Machine-learning estimates for materials that may not exist (not simulated directly).

formula  space group  system  functional  result
Si$_8$Po$_5$S$_5$  Pm  -  ML-r2SCAN+rVV10, from the Fermi surface  mean free-carrier plasma frequency ω$_{pl}$ 1.65 eV
Ra2InO3Br  P4/nmm  -  ML-PBE0  electronic dielectric constant 3.80
CuAu(101)/BeO(11$\bar{2}$0) (wurtzite structure) interface  -  -  ML-r2SCAN+rVV10 with HSE06 band edges  Schottky barrier height for electrons 5.47 eV
La2GeO2S3  Pnma  (112) surface  ML-DFT-r2SCAN  surface formation energy 0.70 J/m2
V  Im-3m  dilute Sc solute  ML-DFT-r2SCAN  solution energy relative to the elemental solute 1.41 eV
Si$_2$H$_4$Rb$_2$N$_2$O$_5$  P2$_1$/c  -  ML-r2SCAN+rVV10  predicted energy gap 5.03 eV
SiSe$_2$O$_6$  P2$_1$/c  -  ML-r2SCANh  electronic dielectric constant 3.12
PdYAs  Pnma  (100) slab  ML-DFT-r2SCAN  surface formation energy 1.41 J/m2